a-Hf25.5Ge4.8La3.7O66 was studied in ML-r2SCAN+rVV10 (remark: a learned potential made the glass), where its mass density ρm equals 8.36 g/cm³.
Zn3NF3 in Cm was studied in ML-r²SCAN, where its E_f equals -1.70 eV/atom.
Within ML-r2SCAN with hybrid band edges, the interface between Ta0.6La0.4O2.1 and Ge7Sn (remark: a learned potential made the glass; this method failed a lab check) is found to have an electron tunneling barrier of 2.71 eV.
Within ML-r²SCAN, a dilute solid solution of silver in Nb is found to have an E_sol relative to the pure solute element of 0.70 eV.
Pm-3m NbRh3(110) on a Fddd RuAl2(111) substrate was studied in ML-r2SCAN+rVV10 with HSE06 band edges (remark: this method failed a lab check), where its electron Schottky barrier equals 0.87 eV.
Within ML-r2SCAN with HSE06 band edges, a lithium atom occupying a zinc lattice site (Li_{Zn}) in AgZn2GaTe4 in I-42m (remark: further charges may be stable) is found to have a (0/-) CTL above the VBM of 0.03 eV.
Zr2Al2TeC2N in P4mm was studied in ML-r²SCAN, where its bulk modulus equals 125 GPa.
a-GeSbSe (atomic ratio Ge:Sb:Se = 20:2:78) was studied in ML-r2SCAN+D3 (remark: a learned potential made the glass), where its energy of formation equals -0.09 eV/atom.
a-Al27.1Ta9.5Mg4.5O38.9N20 was studied in ML-r2SCAN+rVV10 (remark: a learned potential made the glass), where its formation energy E_f equals -2.48 eV/atom.
An oxygen atom occupying a bismuth lattice site (O_{Bi}) in half-Heusler ZrCoBi (Δμ at the growth limit of lowest defect ΔHf) was studied in ML-r2SCAN with HSE06 band edges (remark: further charges may be stable), where its defect formation energy E^f for a mid-gap Fermi level equals 5.85 eV.
The (111) face of Ba3Ru2P4 in C2/m was studied in ML-r²SCAN, where its electron work function equals 2.82 eV.
Sr2HfZn2AsN3 in P1 was studied in ML-r²SCAN, where its E_f equals -1.02 eV/atom.
Within ML-r²SCAN, a Re3Os gate on ZrO2 (remark: a learned potential made the glass; this method failed a lab check) is found to have an effective work function (EWF) of 4.34 eV.
Within ML-r2SCAN+rVV10, Fm-3m Au(111) on a P63/mmc Hf2S(0001) substrate (remark: this method failed a lab check) is found to have a work of separation of 4.23 J/m^2.
MgIn10Se16 in P-4m2 was studied in ML-r2SCAN+rVV10 (remark: without LO-TO splitting), where its highest phonon wavenumber at q = 0 (without LO–TO splitting) equals 280 1/cm.
Within ML-r2SCAN+rVV10, C24H22Cl2N4O6 in P-1 is found to have a bulk modulus of 14.1 GPa.